ML-r2SCAN predicts that InNb4Ti2 in Cmcm, #63 has a phonon free energy at 50 K of 30 meV per atom.

ML-r2SCAN+U predicts that CrF6Yb in P-1, #2 has a phonon free energy at 50 K of 53 meV per atom.

ML-r2SCAN+rVV10 gives Ag6NbS8Ta in P-4m2, #115 a phonon free energy at 50 K of 33 meV per atom.

ML-r2SCAN gives F3O7Sc5Sr in Cmc2_1, #36 a phonon free energy at 50 K of 63 meV per atom.

ML-r2SCAN predicts that CaBe2Al2N4 in Cm has a phonon free energy at 50 K of 98 meV per atom.

ML-r2SCAN gives KBaAlH6 in Pnma a phonon free energy at 50 K of 128 meV per atom.

ML-r2SCAN gives Ca2MgMoTa in I-4m2, #119 a phonon free energy at 50 K of 27 meV per atom.

ML-r2SCAN gives CrS3Sc in Pnma, #62 a phonon free energy at 50 K of 44 meV per atom.